Learned estimates of DFT results

compound; space group; functional; remark; result
amorphous Cu75Zr25 oxide; -; ML-r2SCAN+rVV10; a learned potential made the glass; material density 5.67 g/cm3
Li2NiV3O8; Cc; ML-r2SCAN+U+rVV10; -; G 62 GPa
BiNiO5As; P-1; ML-DFT-HSE06; -; electronic contribution to the dielectric constant 4.05
BiBa4O6 (01-12) surface; R-3c; ML-RPBE; -; DFT-RPBE OH adsorption energy -0.40 eV